Estimated by a model fitted to DFT

{"compound": "P63/mmc Os(0001) on Pm-3m RuAl(110)", "method": "estimated r2SCAN+rVV10", "work of separation [J/m²]": 5.52}
{"compound": "P6_3/mmc Pr(0001) covered by Fm-3m TaC(100)", "method": "estimated r2SCAN+rVV10", "work of separation [J/m²]": 2.39}
{"compound": "F-43m BeS(110) covered by Fm-3m Li2S(110)", "method": "estimated r2SCAN+rVV10", "work of separation [J/m²]": 0.32}
{"compound": "R-3m B6O(01-12) on Pnma CaTiO3(010)", "method": "estimated r2SCAN+rVV10", "work of separation [J/m²]": 2.7}
{"compound": "P4mm BaTiO3(100) covered by P6_3/mmc WS2(0001)", "method": "estimated r2SCAN+rVV10", "work of separation [J/m²]": 0.57}
{"compound": "Pm-3m TmTl(111) on P63/mmc La(0001)", "method": "estimated r2SCAN+rVV10", "work of separation [J/m²]": 2.05}
{"compound": "P6_3/mmc AuSn(0001) covered by Pm-3m HfIr3(110)", "method": "estimated r2SCAN+rVV10", "work of separation [J/m²]": 3.47}
{"compound": "P63/mmc Nb2AlC(0001) on P63/mcm Nb5N6(0001)", "method": "estimated r2SCAN+rVV10", "work of separation [J/m²]": 2.59}